Throughout this document, values are a machine-learned model's estimates of what the named functional would produce, not calculations or measurements. Some random noise has been added.

Next is the Bi(0001)/fluorite-type CoSi2(110) stack with S at 1.00 monolayer coverage between the layers (remark: this method has passed no lab check, and failed one on pairs that react), where estimated r2SCAN+rVV10 puts the work of adhesion (energy per area to part the interface into relaxed surfaces, leaving the impurity where the energy is lower) at 0.5 J/m2.
As for rhombohedral LaAlO3 containing a single Au interstitial and one Sr atom in place of a host Al atom as nearest neighbours, the binding energy (drop in energy from two distant neutral defects to one neutral pair) with estimated HSE06 comes out at about 1.6 eV.
The predicted neutral binding energy (referenced to the two isolated neutral defects, positive if pairing is favoured) for the nearest-neighbour configuration of the Na adatom and substitutional vanadium on the Te site in monolayer MoTe2, using estimated HSE06, is 1.8 eV.
The estimated r2SCAN result for the dopant segregation energy (positive if the dopant prefers the semiconductor interior to every interface site) of interstitial Nb at the Si(001) face beneath a layer of Re (remark: an idealized interface) is -1.4 eV.
Turning to one Te atom in place of a host Ge atom sitting between the Sc (hcp) film and the Ge(110) surface (remark: an idealized interface), the estimated r2SCAN segregation energy (minimum dopant energy over interface sites minus its energy within the semiconductor) amounts to about -3.15 eV.
In the case of a pair of adjacent defects in zircon, ZrSiO4 comprising Sr on the Si sublattice and the Mo interstitial, the pairing energy (isolated neutral defects minus neutral pair, positive if bound) from estimated HSE06 is 7.09 eV.
The estimated HSE06 result for the binding energy (separated minus paired, all defects neutral) of As at a site normally held by Ti with the Bi-on-O substitution as its nearest neighbour in tetragonal SrTiO3 is about 2.97 eV.
With exchange and correlation described by estimated r2SCAN, the segregation energy (best interface site versus semiconductor bulk, negative values favour pile-up) for the Sn_Si substitutional defect at the boundary between Si(001) and a film of Ni3Sb (relaxed from COD 1537947) (remark: an idealized interface) is 0.2 eV.
The entry for an interface holding 1.0e15 B atoms per square centimetre between Na(110) and B-ended aluminium diboride-type ZrB2(0001) (remark: not checked against measurements) records the estimated r2SCAN relaxed film-substrate work of separation as 1.3 J/m².
For the nearest-neighbour pair of a single Li atom replacing Si and substitutional Ag on the Si site in SiGe, the estimated HSE06 association energy (energy released on pairing, with all species neutral) is about 0.5 eV.
If you need the complex binding energy (sum of the two neutral formation energies minus that of the neutral pair) for a defect pair in bulk 2H-MoS2 with Cu occupying one Mo site next to one C atom in an interstitial position, estimated HSE06 gives 2.2 eV.
For a complex of one vacancy and one C and one In on adjoining lattice sites in silicon, the total association energy (energy released when the vacancy and all dopants come together, all species neutral) at the estimated HSE06 level of theory is about 2.96 eV.
Going by estimated r2SCAN+rVV10, the relaxed film-substrate work of separation for a layer of Ir(001) on a substrate of Ta2O5(110) (B-type pentoxide structure) with 0.40 ML of O sandwiched between them (remark: this method failed a lab check: a work of adhesion's change between two substrates) should be about 1.10 J/m2.
The entry for the Al_i defect at the Si(001) face beneath a layer of NbGe2 (remark: an idealized interface) records the estimated r2SCAN dopant segregation energy (best interface site relative to the semiconductor interior, negative if the interface is preferred) as -2.1 eV.
Estimated r2SCAN relaxed separation energy per unit area for Ag(001) deposited over 9.3e14 atoms/cm² of N on SnO2(110) (rutile structure) (remark: not checked against measurements): 0.1 J/m².
